Machine-learning estimates for real and hypothetical materials (not first-principles results):

ML-r²SCAN+rVV10 run on monoclinic ZrNb6Te4Os6Se5(100) slab (space group #15) finished: surface formation energy = 0.58 J/m^2